Estimated by a model fitted to DFT

{"compound": "monoclinic HfO2", "space_group": "P21/c", "system": "complex formed by a substitutional sulfur impurity at the oxygen site and a substitutional yttrium impurity at the hafnium site", "method": "ML-estimated HSE06 hybrid DFT", "binding energy (positive if they attract) (S_O(-1) + Y_Hf(-1) → S_O–Y_Hf(-2)) [eV]": 0.11}
{"compound": "4H-SiC", "space_group": "P63mc", "system": "Ti on Si's site next to interstitial Cu", "method": "estimated HSE06 hybrid DFT", "binding energy (positive if they attract) (Ti_Si(0) + Cu_i(-1) → Ti_Si–Cu_i(-1)) [eV]": 0.88}